Estimates, from a fitted model

# ML-estimated bandgap [eV]; ML-estimated volume per atom [Å³]; ML-estimated static dielectric constant; ML-estimated bulk modulus K [GPa]
CsK(PSe4)2: 2.3 30.8 8.8 13
Se₀.₈Te₀.₂Cl₄: 2.9 28.5 7.6 10
CdGa₂SiP₄: 2.2 20.7 11.7 90
Ge₀.₁₃Te₀.₀₆Pb₀.₈₇Se₀.₉₄: 0.26 28.6 231 47
Ba₂TaHoO₆: 4.5 15.05 33.7 160
KCeS₃: 2.2 26.8 11.5 39
Ga0.27In0.73As0.76Sb0.24: 0.39 27.8 15.4 60
Cs₀.₉Rb₀.₁: 3.4 108.7 4.04 2.1